{"compound": "CuV3Y2P4", "space_group": "P-4m2", "method": "ML-DFT-r2SCAN", "reflectivity (633 nm) [%]": 48.1}
{"compound": "Au6BaB2", "space_group": "P4/mmm", "method": "ML-DFT-r2SCAN", "reflectivity (633 nm) [%]": 59.1}
{"compound": "Rh3CaBa", "space_group": "Immm", "method": "ML-DFT-r2SCAN", "reflectivity (633 nm) [%]": 53.9}
{"compound": "PdMg2", "space_group": "I4/mmm", "method": "ML-DFT-r2SCAN", "reflectivity (633 nm) [%]": 70.7}
{"compound": "AlAu5Li2", "space_group": "Pbam", "method": "ML-DFT-r2SCAN", "reflectivity (633 nm) [%]": 78.5}
{"compound": "Mg3Ag4Zn2Al2", "space_group": "P-3m1", "method": "ML-DFT-r2SCAN", "reflectivity (633 nm) [%]": 66.4}
{"compound": "Ti2Pd3Y2", "space_group": "C2/m", "method": "ML-DFT-r2SCAN", "reflectivity (633 nm) [%]": 54.8}
{"compound": "Fe3Li4Si", "space_group": "R32", "method": "ML-DFT-r2SCAN", "reflectivity (633 nm) [%]": 51.5}